# Surrogate-model predictions for known or invented materials (not simulated directly)

melt-quenched amorphous Si0.92Ta0.08OxNy (N/(N+O) = 0.26)
functional: an ML model of a learned potential
mass density ρm: 3.0 g/cc

melt-quenched amorphous Si0.58Al0.42OxNy (N/(N+O) = 0.22)
functional: an ML model of a learned potential
mass density ρm: 2.7 g/cc

melt-quenched amorphous Al0.62Te0.2Mg0.18O1.51
functional: an ML model of a learned potential
mass density ρm: 3.5 g/cc

amorphous Si74Sr26 oxide
functional: an ML model of a learned potential
mass density ρm: 2.9 g/cc

melt-quenched amorphous S32Sb24Se15Si29
functional: an ML model of a learned potential
mass density ρm: 3.1 g/cc

melt-quenched amorphous Al9Ge11S80
functional: an ML model of a learned potential
mass density ρm: 2.2 g/cc

amorphous Ge32Si14Se51Te3
functional: an ML model of a learned potential
mass density ρm: 4.1 g/cc

amorphous Al64Si24Ti12 oxide
functional: an ML model of a learned potential
mass density ρm: 2.8 g/cc

melt-quenched amorphous Al14Ga17S47Se22
functional: an ML model of a learned potential
mass density ρm: 3.2 g/cc

melt-quenched amorphous Ga9S14Se66Si11
functional: an ML model of a learned potential
mass density ρm: 3.6 g/cc

melt-quenched amorphous Al0.73Si0.18La0.09O1.59
functional: an ML model of a learned potential
mass density ρm: 3.2 g/cc

amorphous Si69Ti31 oxide
functional: an ML model of a learned potential
mass density ρm: 2.5 g/cc

amorphous Si70Sc24Mg6 oxide
functional: an ML model of a learned potential
mass density ρm: 2.5 g/cc

melt-quenched amorphous Si0.53Y0.27Ta0.2O1.965
functional: an ML model of a learned potential
mass density ρm: 4.2 g/cc

amorphous As94Ti6 oxide
functional: an ML model of a learned potential
mass density ρm: 3.6 g/cc

melt-quenched amorphous Si0.51Mg0.49O1.51
functional: an ML model of a learned potential
mass density ρm: 2.6 g/cc

melt-quenched amorphous Si0.53Sc0.34Y0.13OxNy (N/(N+O) = 0.37)
functional: an ML model of a learned potential
mass density ρm: 3.5 g/cc

melt-quenched amorphous As16Se19Te65
functional: an ML model of a learned potential
mass density ρm: 5.4 g/cc

melt-quenched amorphous Al0.75Si0.18Mg0.07O1.555
functional: an ML model of a learned potential
mass density ρm: 2.8 g/cc

melt-quenched amorphous Ga6Ge21S73
functional: an ML model of a learned potential
mass density ρm: 2.4 g/cc

melt-quenched amorphous La0.53Si0.42Ti0.05O1.735
functional: an ML model of a learned potential
mass density ρm: 4.7 g/cc

melt-quenched amorphous Si0.53Mg0.36Sc0.11OxNy (N/(N+O) = 0.32)
functional: an ML model of a learned potential
mass density ρm: 2.9 g/cc

melt-quenched amorphous Al0.37La0.28Ta0.26Te0.09O1.805
functional: an ML model of a learned potential
mass density ρm: 5.7 g/cc

melt-quenched amorphous Sb11Si17Te72
functional: an ML model of a learned potential
mass density ρm: 5.1 g/cc